Surrogate-model predictions

estimated r2SCAN+rVV10 gives cubic TmAu(100) on an orthorhombic SrBi2Ta2O9(100) substrate (remark: this method failed a lab check: work of separation) a W_sep of 3.4 J m⁻². estimated r2SCAN+rVV10 gives fcc Cu(110) on an orthorhombic SrSn(001) substrate a W_sep of 1.8 J m⁻². estimated r2SCAN+rVV10 predicts that Fd-3m C(100) on P4/nmm NdSF(001) has a W_sep of 1.6 J m⁻². estimated r2SCAN+rVV10 predicts that Pm-3m TbZn(110) on R32 Ni3S2(01-12) has a W_sep of 3.1 J m⁻². estimated r2SCAN+rVV10 gives P-4m2 HgCdTe2(100) [zincblende (110)] on P21/c Pb2O3(100) a W_sep of 0.4 J m⁻². estimated r2SCAN+rVV10 gives cubic LuMg(111) on a cubic AlSb(100) substrate (remark: this method failed a lab check: work of separation) a W_sep of 2.7 J m⁻². estimated r2SCAN+rVV10 predicts that trigonal V6C5(0001) on a trigonal MgBr2(0001) substrate (remark: this method failed a lab check: work of separation) has a W_sep of 0.2 J m⁻². estimated r2SCAN+rVV10 gives P-6m2 TaN(10-10) on P-3m1 Ag2F(01-11) a W_sep of 1.2 J m⁻².